compound, symmetry, case, theory, remark, result
a-Al0.44La0.43Ti0.13Ox, -, -, ML-r2SCAN+rVV10, a learned potential made the glass, formation energy -3.5 eV per atom
Y2CO5, C2/c, -, ML-r2SCAN meta-GGA, -, r2SCAN electronic dielectric constant 3.5
Sc2Mg3Cu4, "P-3m1, trigonal", -, ML-r2SCAN meta-GGA, -, plasma energy ħω_p 4.6 eV
Hf2Au/ZnO (10-10) stack, -, -, ML-r2SCAN with HSE06 band edges, this method failed a lab check, barrier height ΦBn -0.3 eV
monolayer PtS2 on Zn(10-10), -, -, ML-r2SCAN+rVV10, -, ideal work of separation (unrelaxed) 0.5 J m-2
C18H10N4, "C2/c, monoclinic", N antisite on the C site (N_{C}), ML-r2SCAN with HSE06 band edges, further charges may be stable, (0/-) CTL above the VBM 2.1 eV
Mg2SiO4, "P2_1/c, monoclinic", -, ML-r2SCAN meta-GGA, -, electronic dielectric constant 2.7
monolayer ZrS3/Pd (110), -, -, ML-r2SCAN+rVV10 with HSE06 band edges, this method failed a lab check, barrier height ΦBn 0.5 eV
NbP (101) deposited on K3As (0001), -, -, ML-r2SCAN+rVV10 with HSE06 band edges, this method failed a lab check, barrier height ΦBn -0.2 eV
Bi8ZrSi7O28, "Cm, monoclinic", -, ML-HSE06 hybrid DFT, -, predicted electronic band gap 4.0 eV
RhSbO, "P2_13, cubic", N replacing O (N_{O}), ML-r2SCAN with HSE06 band edges, further charges may be stable, (0/-) CTL above the VBM 0.3 eV
Ni2GaY, "P4/mmm, tetragonal", (100) surface plane, ML-RPBE, -, ΔE_N (RPBE) -1.2 eV
V(110) on CaO(001) (rock salt structure), -, -, ML-r2SCAN+rVV10 with HSE06 band edges, -, barrier height ΦBn 1.3 eV
two-layer VAgP2Se6 slab, -, -, ML-r2SCAN+rVV10, this method failed a lab check, reversible work of separation per unit interface area 0.26 J m-2
BaInPS, "R3m, rhombohedral", Y replacing Ba (Y_{Ba}), ML-HSE06 hybrid DFT, further charges may be stable, (+/0) CTL above the VBM 1.6 eV
Ga0.9Sr0.1O1.45/Ge interface, -, -, ML-r2SCAN with hybrid band edges, a learned potential made the glass; this method failed a lab check, CBO (Ga0.9Sr0.1O1.45 relative to Ge) 0.6 eV
ZrW2 (111) deposited on Li3PO4 (100), -, -, ML-r2SCAN+rVV10 with HSE06 band edges, this method failed a lab check, barrier height ΦBn 2.8 eV
Hf8In2P, "P4mm, tetragonal", (111) surface plane, ML-r2SCAN meta-GGA, -, E_surf 1.8 J m-2
In0.5Ga0.5As0.9375Sb0.0625/In0.8125Al0.1875P on GaAs(001), -, -, ML-HSE06+SOC, this method failed a lab check, barrier height for holes going from In0.5Ga0.5As0.9375Sb0.0625 to In0.8125Al0.1875P 0.8 eV
CaSeO4, "I4_1/a, tetragonal", temperature: 300, ML-r2SCAN meta-GGA, -, "isotopically pure average lattice thermal conductivity at 300 K (r2SCAN, BTE) 4 W/mK"
amorphous Sc47Sb30Ta23 oxide, -, -, ML-r2SCAN meta-GGA, a learned potential made the glass, predicted band gap including tail states 3.5 eV
HfNbHLa, "P4/mmm, tetragonal", -, ML-r2SCAN meta-GGA, -, bulk elastic modulus 83 GPa
amorphous Ga79In13Mg8 oxide, -, -, ML-r2SCAN meta-GGA, a learned potential made the glass, zero-frequency dielectric constant 12
Cu2CdSiTe4 (110)/GaAs (110) heterostructure, -, -, ML-r2SCAN+rVV10 with HSE06 band edges, -, barrier height for holes going from Cu2CdSiTe4 to GaAs -0.1 eV
CaTiSe2, "R-3m, rhombohedral", (0001) surface plane, ML-RPBE, -, ΔE_C (RPBE) 3.3 eV
Nb2Ca2C, "P6_3/mmc, hexagonal", -, ML-r2SCAN meta-GGA, -, shear elastic modulus 29 GPa
NaRaAlTeO6, F-43m, -, ML-r2SCAN meta-GGA, -, bulk elastic modulus 157 GPa
Ta2Nb2C3S2, "P-1, triclinic", -, ML-r2SCAN+rVV10, -, plasma energy ħω_p 3.9 eV
Cs2K2CdN2, "R-3m, rhombohedral", -, ML-r2SCAN+rVV10, -, effective mass of holes 2.3 m_0
a-Zr0.53Al0.23Ta0.24Ox, -, -, ML-r2SCAN meta-GGA, a learned potential made the glass, zero-frequency dielectric constant 19
Si/Al0.4375Ga0.5625As on Si0.34375Ge0.65625(001), -, -, ML-HSE06+SOC, this method failed a lab check, barrier height for holes going from Si to Al0.4375Ga0.5625As 0.0 eV
PbSe, "Fm-3m, cubic", "Pb_{i} diffusion, ion charge: 2, path: the easiest", ML-r2SCAN+rVV10 on a learned potential's paths, -, migration energy 0.7 eV